# Learned estimates of DFT results for real and hypothetical materials (not calculations)

ML-r2SCAN meta-GGA gives a neutral Cu vacancy in Na3CuTe2 (Ibam) (Cu-rich) an E_form of 0.1 eV. ML-r2SCAN meta-GGA gives a neutral Co vacancy in CoRu3 (Pm-3m) (Co-rich) an E_form of 2.0 eV. ML-r2SCAN meta-GGA gives a neutral W vacancy in LaWAl4 (Pmma) (W-rich) an E_form of 1.7 eV. ML-r2SCAN meta-GGA predicts that a neutral Ni vacancy in Ni15CuSn4 (P4/mmm) (Ni-rich) has an E_form of 0.8 eV. ML-r2SCAN meta-GGA predicts that the neutral N vacancy in CaZr₇N₁₀ (Pbcm) (nitrogen chemical potential at its upper limit) has an E_form of 1.9 eV. ML-r2SCAN+rVV10 gives a neutral Se vacancy in Li3TaSe4 (P-43m) (Se-rich) an E_form of 4.0 eV. ML-r2SCAN meta-GGA predicts that the neutral O vacancy in PbHf₂SiO₈ (I4̄2m) (oxygen chemical potential at its upper limit) has an E_form of 1.8 eV. ML-r2SCAN+U gives the neutral Mg vacancy in MgP₂O₆ (P1̄) (magnesium chemical potential at its upper limit) an E_form of 11.7 eV. ML-r2SCAN+rVV10 gives the neutral Zn vacancy in Li₁₆Zn₈In₁₆Se₃₇S₂ (P1) (zinc chemical potential at its upper limit) an E_form of 1.9 eV. ML-r2SCAN meta-GGA gives the neutral Ba vacancy in Ba₄In₂C (I4₁/amd) (barium chemical potential at its upper limit) an E_form of 1.4 eV. ML-r2SCAN meta-GGA gives the neutral Cu vacancy in CuC₄O₄·2H₂O (C2/c) (copper chemical potential at its upper limit) an E_form of 3.0 eV. ML-r2SCAN meta-GGA predicts that a neutral In vacancy in InGe (P-3m1) (In-rich) has an E_form of 1.2 eV.